Estimates from a network trained on simulations for known or invented materials (not first-principles results)

A dilute Fe solute in W [Pm-3n] was studied in ML-r2SCAN meta-GGA, where its heat of solution from its element equals 0.7 eV.

A dilute Ca solute in Sb [R-3m] was studied in ML-r2SCAN+rVV10, where its heat of solution from its element equals -1.1 eV.

An isolated Mo impurity in 3C-elemental silver was studied in ML-r2SCAN meta-GGA, where its heat of solution from its element equals 2.6 eV.

An isolated Ni impurity in bismuth (Bi) [R-3m, no. 166] was studied in ML-r2SCAN+rVV10, where its heat of solution from its element equals 1.8 eV.